These calculated values have been blurred a little, so none is exact

With approximate HSE06, we obtain for Ag on Zn's site next to Na on Zn's site in wurtzite ZnO a thermodynamic charge transition level (0/-1) from the valence band of 0.24 eV. Calculations on Zn on Ti moving with a neighbouring V_Ti in rock-salt TiN with approximate r2SCAN yield a rate-limiting migration barrier (in all three dimensions) of 3.49 eV. With approximate HSE06, we obtain for a complex of a Cl_Te substitution and Ga in place of one Cd atom in zinc-blende CdTe a binding energy (positive if they attract) (between neutral defects) of 0.42 eV. With approximate HSE06, we obtain for interstitially diffusing Ni with charge +2 in HfO2 (polar orthorhombic, unpaired electrons: 2) a migration enthalpy (along [0 0 1]) of 1.93 eV. Calculations on Ru migration by the interstitial mechanism in ZnSe (F-43m) (zinc-blende, charge +2) with approximate HSE06 (remark: The program warned of excitonic_instability at the lowest form or on the highest hop, so an electronic state may not be the lowest; At the highest saddle the closed shell isn't the lowest electronic state; If the spin changes on the way, to 2 unpaired electrons, the barrier in r2SCAN in the smaller cell could be as low as 1.50 eV; If the spin changes on the way, to 4 unpaired electrons, the barrier in r2SCAN could be as low as 1.34 eV) yield a rate-limiting migration barrier (in all three dimensions) of 2.03 eV. Calculations on B on Mg's site next to N on O's site in rock-salt MgO with approximate HSE06 (remark: B_Mg–N_O(+4) has rearranged away from the named sites; B_Mg–N_O(+4) may not be converged) yield a reaction energy gain for B_Mg(+1) + N_O(+3) → B_Mg–N_O(+4) of 2.97 eV. With approximate r2SCAN, we obtain for Ni on interstitial sites with charge 0 in fluorite CaF2 a migration energy (in all three dimensions) of 0.95 eV. With approximate HSE06, we obtain for Ta substituting for Hf paired with the O vacancy in HfZrO4 (Pc) (an ordered alloy) a binding energy of the +3 complex of 0.16 eV.